Rough figures, taken from calculations and perturbed at random

Formula, Symmetry, Case, Functional, Remark, Result
BN, F-43m, "interstitial K atom [+1], zinc-blende", approximate HSE06, -, migration barrier (in all three dimensions) 1.51 eV
orthorhombic Si2N2O, -, "Ta on interstitial sites in charge state +2, unpaired electrons: 3", approximate r2SCAN, -, energy barrier for diffusion (excluding formation) (along [0 0 1]) 1.14 eV
bixbyite Sc2O3, -, substitutional Be on the Sc sublattice diffusing with a Sc vacancy in charge state -4, approximate HSE06, "The guest and the vacancy have formal charges of one sign, so they may repel, and be kept together only by the definition", rate-limiting migration barrier (in all three dimensions) 2.76 eV
Pt, -, "Ru_Pt + V_Pt complex, fcc", approximate r2SCAN, "The final single points moved r2SCAN's barrier by -0.27 eV, so it depends on the k-points, or on which electronic state a run finds", migration energy (in all three dimensions) 2.02 eV